# Neural-network predictions for possibly hypothetical materials (not calculations)

According to ML-r2SCAN+SOC, Ti2FeNiSb2 [I-42d, tetragonal] has a conduction-electron spin splitting of 0.1 meV.
At the ML-r2SCAN+SOC level, LiY3Ag2Pb3Se9 [P21/c, monoclinic] shows a conduction-electron spin splitting of 0.0 meV.
At the ML-r2SCAN+SOC level, BaAg2(CO3)2 [P-3] shows a conduction-electron spin splitting of 0.0 meV.
At the ML-r2SCAN+SOC level, CsRbCr2Te2P4S12 [P21/c, monoclinic] shows a conduction-electron spin splitting of 0.0 meV.